# Neural-network predictions (not calculations)

double-layer HfTe3 was studied in ML-r2SCAN+rVV10 (remark: this method failed a lab check), where its work of adhesion (Wad) equals 0.381 J/m^2.
Within ML-DFT (r2SCAN), Y4NbN5 [C2/m] is found to have a plasma energy ħω_p (r2SCAN) of 4.04 eV.
amorphous 37.9Al2O3-35.9HfO2-26.2TiO2 (mol%) was studied in ML-r2SCAN with HSE06's shift (remark: a learned potential made the glass; this method failed a lab check), where its estimated E_Tauc equals 4.36 eV.
1L BiOCl contacted by NbS2 was studied in ML-r2SCAN+rVV10, where its Wad (unrelaxed) equals 0.22 J/m^2.
The (10-11) surface of PdCr2Sb2O3F9 [R32] was studied in ML-r2SCAN+U, where its ionization energy equals 6.62 eV.
the (210) CsCd4S8 surface [F-43m] was studied in ML-DFT (r2SCAN), where its work function equals 5.25 eV.
Within ML-HSE06 with spin–orbit coupling, CdSe/Al0.5Ga0.5As0.9375P0.0625 on In0.375Al0.625As(001) (remark: this method failed a lab check) is found to have an electron barrier from CdSe into Al0.5Ga0.5As0.9375P0.0625 of 0.95 eV.
Within ML-r2SCAN+rVV10 with HSE06 band edges, Ta (110) deposited on ZnWO4 (010) is found to have a barrier height ΦBn of 0.39 eV.